Predictions of a model fitted to DFT for known or invented materials

Al0.5625Ga0.4375P0.6875Sb0.3125/Zn0.9375Mg0.0625S0.1875Se0.8125 on GaAs(001)
functional: ML-HSE06 + SOC
remark: this method failed a lab check
CBM of Zn₀.₉₃₇₅Mg₀.₀₆₂₅S₀.₁₈₇₅Se₀.₈₁₂₅ relative to Al₀.₅₆₂₅Ga₀.₄₃₇₅P₀.₆₈₇₅Sb₀.₃₁₂₅: -0.1 eV

zinc sulfide (001) covered by Zr₃Au
functional: ML-DFT (r2SCAN)
interface energy: -0.7 J m⁻²